Estimates, from a fitted model

Table. ML-estimated incompressibility [GPa].
AlZr3C: 126
In2FeO4: 164
Zr2Co2Ce: 81
Hg2Ho3Cs4Br8Cl9: 14.9
Ti0.79V0.21 (Im-3m, No. 229): 103
Os2Bi2O7: 187
LuSi2Co2: 157
Ir2La2O7: 179
Ag0.05Cu1.91S: 81
Cl2N: 7.4
Co2MoF7: 70
RbNaN2H4: 17.6
Fe6Mg2Er4Si3Ge4: 112
Ce0.75Ca0.25 (Fm-3m, No. 225): 18.6
Bi4SrO7: 45.4
Er2Ce2O7: 171
MgGeS3: 48.0
Ge2WSe5S: 25.2
Bi1.7Sb0.3Te3: 36.9
ReBa2KN4: 57
WLa4 (I4/m, No. 87): 35.7
P2S3 (C2/m): 14.1
Hg0.4Cd0.6O: 84
Ga13N2: 68
LaMn0.9Ga0.1O3: 137
LiBa2H5: 32.7
MnCl2O6: 15.0
Nd2Si3N6: 156
Zr4Mg3CaO12 (Im-3, No. 204): 167
Ca0.92Ni4Sb3.74Al8.26: 91
Mo8P: 269
Al2Ti2Cl4O21: 31.3